Properties predicted by machine learning for real and hypothetical materials (not simulated directly):

Pb15PoO17 in Pmm2, at 300 K / ML-r2SCAN+rVV10 / frequency below which heat is carried (90%) 162 cm-1
AcF3 in P-3m1, at 300 K / ML-r2SCAN meta-GGA / frequency below which heat is carried (90%) 156 cm-1
Zr2RuNiSb2 in R3m, at 300 K / ML-r2SCAN meta-GGA / frequency below which heat is carried (90%) 152 cm-1
In9Ga3Ag4As6P2S8 in P-1, at 300 K / ML-r2SCAN+rVV10 / frequency below which heat is carried (90%) 103 cm-1
Na6Ti3Be4Zn6O19 in P21/c, at 300 K / ML-r2SCAN meta-GGA / frequency below which heat is carried (90%) 167 cm-1
Mn2GaNiF10 in P-1, at 300 K / ML-r2SCAN+U / frequency below which heat is carried (90%) 217 cm-1
La3MnInS7 in P63, at 300 K / ML-r2SCAN meta-GGA / frequency below which heat is carried (90%) 77 cm-1
SiPS3 in R-3, at 300 K / ML-r2SCAN+rVV10 / frequency below which heat is carried (90%) 141 cm-1
AsO2F in Cc, at 300 K / ML-r2SCAN meta-GGA / frequency below which heat is carried (90%) 201 cm-1
Cu2ScInO4 in P-3m1, at 300 K / ML-r2SCAN meta-GGA / frequency below which heat is carried (90%) 174 cm-1
Mg2SnO4 in C2/m, at 300 K / ML-r2SCAN meta-GGA / frequency below which heat is carried (90%) 223 cm-1
CoTa2O6 in Pbcn, at 300 K / ML-r2SCAN+U / frequency below which heat is carried (90%) 194 cm-1
Y2CuInS5 in Pnma, at 300 K / ML-r2SCAN meta-GGA / frequency below which heat is carried (90%) 133 cm-1
Th3As4 in R-3m, at 300 K / ML-r2SCAN+rVV10 / frequency below which heat is carried (90%) 108 cm-1
NaTbZrO4 in Pnma, at 300 K / ML-r2SCAN meta-GGA / frequency below which heat is carried (90%) 182 cm-1
Mn2Fe3Br4ClF10 in P21/c, at 300 K / ML-r2SCAN+U / frequency below which heat is carried (90%) 177 cm-1